{"formula": "Ba2TiVO6", "sg": "I4/mmm", "xc": "ML-r2SCAN+U", "bulk modulus [GPa]": 169}
{"formula": "Al₃V₄Pd₄Rh₉", "sg": "I4/mmm", "xc": "ML-r2SCAN", "bulk modulus [GPa]": 219}
{"formula": "YTi₆Cu₄", "sg": "R3̄m", "xc": "ML-r2SCAN", "bulk modulus [GPa]": 110}
{"formula": "LiVS₂", "sg": "P31m", "xc": "ML-r2SCAN", "bulk modulus [GPa]": 63}
{"formula": "Ba₃AsN", "sg": "Pnma", "xc": "ML-r2SCAN", "bulk modulus [GPa]": 39}
{"formula": "Cd30SiSe32", "sg": "P-43m", "xc": "ML-r2SCAN+rVV10", "bulk modulus [GPa]": 50}
{"formula": "CaBiSe₂F", "sg": "P4/nmm", "xc": "ML-r2SCAN+rVV10", "bulk modulus [GPa]": 55}
{"formula": "Zr₂FeCuB₅Pt₂", "sg": "Cmcm", "xc": "ML-r2SCAN", "bulk modulus [GPa]": 230}